Machine-learning estimates for materials that may not exist (not first-principles results):

Within ML-DD-RSH-CAM, the phosphorus vacancy in LiP4Au [P3121] (remark: further charges may be stable) is found to have an acceptor ionization energy (0/1-) of 0.5 eV.